# Approximate values from a learned model for possibly hypothetical materials (not calculations)

When HoTiIn (P-62m) is calculated with ML-DFT-r2SCAN, the volume-normalized absorption cross section of a small nanosphere in water (400–700 nm) is 17.8 μm²/μm³.
When monoclinic Ba$_{2}$ScTiGe$_{4}$ (P2/m, No. 10) is calculated with ML-r²SCAN+rVV10, the DOS at the Fermi level is 0.408 per eV per atom.
When ScPd on a ZnSe (001) substrate is calculated with ML-r²SCAN with HSE06 band edges (remark: this method failed a lab check), the p-type Schottky barrier is 1.58 eV.
When rhombohedral Rb$_{4}$Fe$_{2}$(PO$_{4}$)$_{3}$ (R$\bar{3}$c, No. 167) is calculated with ML-r²SCAN+U, the E(VB) − E(VB−1) in the spin channel of the valence-band maximum is 0.313 eV.
We ran ML-DFT-r2SCAN on CaTi2N3 (Immm) and found that its mass density is 4.23 g cm⁻³.
When cubic Li$_{3}$Sb$_{4}$ (I$\bar{4}$3d, No. 220) is calculated with ML-r²SCAN+rVV10, the reflectivity (633 nm) is 59.6 %.
When Mg2HgPbSe4 (I-42m) is calculated with ML-DFT-HSE06, the mass density is 5.43 g cm⁻³.
When P63/mmc Sr(0001) on R-3m ZnB9N(10-11), fit 2 is calculated with ML-r²SCAN+rVV10, the smallest cross-interface atomic separation is 2.55 Å.
When L21 Co$_{2}$HfGa is calculated with ML-DFT-r2SCAN, the unscreened Drude plasma frequency ħω_p is 4.01 eV.
We ran ML-r²SCAN shifted to the HSE06 gap on monoclinic Na$_{2}$In$_{2}$OsO$_{6}$ (C2/m, No. 12) and found that its predicted E$_{onset}$ − E$_{g}$ is 0.111 eV.
When rhombohedral SrIr$_{2}$Zn$_{9}$ (R$\bar{3}$m, No. 166) is calculated with ML-DFT-r2SCAN, the reflectivity (650 nm) is 57.1 %.
When a (102) slab of ordered Ba0.5Ca0.5O (Pnma, orthorhombic) is calculated with ML-DFT-r2SCAN, the energy of filled surface states above the top of the valence band is 0.186 eV.
We ran ML-r²SCAN+rVV10 on non-crystalline Sc$_{0.31}$Al$_{0.28}$Hf$_{0.28}$Nb$_{0.13}$O$_{1.77}$ (remark: a learned potential made the glass) and found that its average coordination number of the cations is 5.73.
When orthorhombic Sr$_{8}$Ti$_{5}$Re$_{3}$O$_{24}$ (Cmme, No. 67) is calculated with ML-r²SCAN+U, the E(VB) − E(VB−1) in the spin channel of the valence-band maximum is 0.028 eV.
When tetragonal WY$_{2}$Si$_{2}$ (I4/mmm, No. 139) is calculated with ML-DFT-r2SCAN, the interband ε$_{2}$ averaged over 800–2500 nm is 24.9.
When the (10-11) surface of Ni3Al (P63/mmc) is calculated with ML-DFT-r2SCAN, the mean tensile surface stress (τ$_{11}$ + τ$_{22}$)/2 is 1.81 N/m.